Machine-learning estimates for materials that may not exist

When SiGa4Se4 (space group #82) is calculated with ML-HSEsol (remark: without LO-TO splitting), the highest optical phonon frequency at Γ is 417 1/cm. We ran ML-r²SCAN+rVV10 with HSE06 band edges on Cr(110) on Si-ended La2SiO5(010) (X1 oxyorthosilicate structure) and found that its E_c − E_F at the interface is 1.84 eV.